Estimated by a model fitted to DFT

| crystal | space group | case | theory | result |
|---|---|---|---|---|
| monoclinic HfO2 | No. 14 | complex of an O monovacancy and a Cu interstitial | ML-estimated HSE06 | Eb for Fermi energy at mid-gap (isolated defects minus complex) 0.26 eV |
| 4H-SiC | - | complex of Sc on the Si site and a Be interstitial | estimated HSE06 | Eb for Sc_Si⁻¹ + Be_i⁺² → (Sc_Si-Be_i)⁺¹ (isolated defects minus complex) 1.96 eV |
| monoclinic ZrO2 | No. 14 | complex of Cd on the Zr site and an O self-interstitial | ML-HSE06 | Eb for Cd_Zr⁰ + O_i⁺² → (Cd_Zr-O_i)⁺² (isolated defects minus complex) 0.92 eV |
| wurtzite GaN | - | complex of La on the Ga site and Sr on the Ga site | ML-estimated HSE06 | Eb for neutral defects (isolated defects minus complex) 0.23 eV |
| α-quartz SiO2 | - | complex of Sr on the Si site and a Li interstitial | ML-estimated HSE06 | Eb for Sr_Si⁺¹ + Li_i⁺¹ → (Sr_Si-Li_i)⁺² (isolated defects minus complex) 0.3 eV |
| beta-Ga2O3 | C2/m | Al on Ga's site next to Te on O's site | ML-estimated HSE06 | Eb for Al_Ga⁰ + Te_O⁰ → (Al_Ga-Te_O)⁰ (isolated defects minus complex) -0.03 eV |
| diamond cubic Si | Fd-3m | Al on Si's site next to interstitial Mn | ML-HSE06 | Eb for Fermi energy at mid-gap (isolated defects minus complex) 1.04 eV |
| zinc-blende GaAs | F-43m | Ta on Ga's site next to interstitial Na | ML-estimated HSE06 | Eb for Ta_Ga⁰ + Na_i⁺¹ → (Ta_Ga-Na_i)⁺¹ (isolated defects minus complex) 0.22 eV |
| α-Al2O3 | No. 167 | complex of Ca on the Al site and a Ni interstitial | surrogate HSE06 | Eb for Ca_Al⁰ + Ni_i⁺² → (Ca_Al-Ni_i)⁺² (isolated defects minus complex) 1.48 eV |